Neither calculated nor measured, every value below is a machine-learned model's estimate of what the named method would find. Some random noise has been added.

In the ML-HSE06 description of a nitrogen–aluminum defect pair (N_{As}–Al_{Ga}) in CuAu-I ordered In₀.₅Ga₀.₅As (alloy in an ordered configuration), the pair binding energy for neutral defects (positive if bound) is 0.2 eV.
Turning to Mo at an interstitial site at an interface site in the La0.8Si0.2O1.6/Si(001) stack (remark: an idealized interface; a learned potential made the glass), the ML-r2SCAN minimum segregation energy (interface minus semiconductor interior, at the most favourable site) amounts to about 0.5 eV.
Our ML-HSE06 estimate of the sequential binding energy (energy with which the preformed neutral cluster holds one further neutral interstitial) for Co at an interstitial site attached to a vacant site bordered by two Sn in substitutional positions in diamond-cubic Ge is 2.89 eV.
Within the ML-r2SCAN approximation, the relaxed interfacial work of separation for the Cr(110)/Si2N2O(110) junction incorporating 6.6 atoms/nm² of S (remark: not checked against measurements) takes the value 0.03 J/m2.
With exchange and correlation described by ML-HSE06, the total binding energy (fully separated minus clustered, neutral charge states throughout) for the Sb2MgV cluster in Si-I is 5.7 eV.
The interstitial trapping energy that ML-HSE06 assigns to the defect in Si made by adding one N atom in an interstitial position to a vacancy with two Zn on neighbouring lattice sites (remark: all defects neutral) is 3.93 eV.
